Crystal & Theory & Remark & E-modulus [GPa] \\
\hline
amorphous Zn60Ge21Ni11Al8 oxide & ML-r²SCAN+rVV10 & a learned potential made the glass & 90 \\
melt-quenched amorphous Sn$_{39}$Te$_{33}$Se$_{14}$S$_{14}$ & ML-r²SCAN+rVV10 & a learned potential made the glass & 24.2 \\